Task: estimate the ML-r²SCAN result for Ba/Si site exchange in BaSi2O5 (No. 2) (charge: 0).
Answer: formation energy of a pair of neighbouring anti-site defects 6.74 eV